# ML-estimated ε_∞ of the sodium vanadium iron oxide Na₃V₃Fe₂O₁₂: 3.85